Calculated results with some random noise added

Q: What does approximate HSE06 give for substitutional sulfur on the oxygen site adjacent to substitutional indium on the gallium site in β-gallium(III) oxide (remark: In_Ga–S_O(+4) may not be converged)?
A: The transition level ε(4+/2+) measured from the VBM is 0.84 eV.

Task: estimate the approximate HSE06 result for substitutional oxygen on the nitrogen site adjacent to substitutional carbon on the gallium site in wurtzite gallium(III) nitride.
Answer: Eb for EF = Ev + Eg/2 (isolated defects minus complex) 0.33 eV